Estimates for ideal, clean interfaces

With ML-predicted r2SCAN+rVV10, we obtain for Pm3̄m LaZn (110) grown on Pm3̄n Mo₃Ga (100) a work of separation of 3.14 J m-2.
Calculations on R3̄m LiPb (011̄2) grown on Fm3̄m Al (110) with ML-predicted r2SCAN+rVV10 yield a work of separation of 1.1 J m-2.
With ML-predicted r2SCAN+rVV10, we obtain for R-3m RbTbSe2(10-14) on P-4m2 InGaSb2(100) [zincblende (110)] a work of separation of 0.39 J m-2.
Calculations on Pbcn BiVO₄ (010) grown on P4₂/nmc HfO₂ (100) with ML-predicted r2SCAN+rVV10 yield a work of separation of 1.29 J m-2.
With ML-predicted r2SCAN+rVV10, we obtain for Cmcm V₂B₃ (111) grown on R3̄m Bi₃Se₄ (0001) a work of separation of 1.53 J m-2.
With ML-predicted r2SCAN+rVV10, we obtain for Fd-3m HfMo2(110) on P2/c ScTaO4(110) (remark: this method failed a lab check: work of separation) a work of separation of 2.42 J m-2.
Calculations on P-3m1 Sb2Te(0001) on P6422 TaSi2(0001) with ML-predicted r2SCAN+rVV10 yield a work of separation of 1.12 J m-2.
Calculations on P63/mmc Ta2AlC(0001) on P312 SrGeTeO6(11-20) with ML-predicted r2SCAN+rVV10 (remark: this method failed a lab check: work of separation) yield a work of separation of 4.86 J m-2.
Calculations on Fm3̄m ThGe (100) grown on R3̄m LiRhO₂ (0001) with ML-predicted r2SCAN+rVV10 (remark: this method failed a lab check: work of separation) yield a work of separation of 0.57 J m-2.
With ML-predicted r2SCAN+rVV10, we obtain for Im-3m Mo(110) on Fd-3m Ti2C(110) a work of separation of 4.21 J m-2.
With ML-predicted r2SCAN+rVV10, we obtain for Pm-3m ZrIr3(100) on Cmcm YSi(001) a work of separation of 4.65 J m-2.
Calculations on I4/mmm TaNi₂ (001) grown on P6₃/mmc Ru (101̄0) with ML-predicted r2SCAN+rVV10 yield a work of separation of 5.05 J m-2.
With ML-predicted r2SCAN+rVV10, we obtain for Pm3̄m TbMg (110) grown on I4/mcm Ba₃SiO₅ (112) (remark: this method failed a lab check: work of separation) a work of separation of 0.8 J m-2.
With ML-predicted r2SCAN+rVV10, we obtain for Pm3̄m NiAl (111) grown on Pm3̄m ZrRu (111) a work of separation of 4.15 J m-2.
With ML-predicted r2SCAN+rVV10, we obtain for Fd3̄m LaMg₂ (110) grown on Pm3̄m FeNi₃ (110) a work of separation of 3.27 J m-2.
Calculations on Fm3̄m LaMg₃ (110) grown on Pm3̄m LuPd (110) with ML-predicted r2SCAN+rVV10 yield a work of separation of 1.93 J m-2.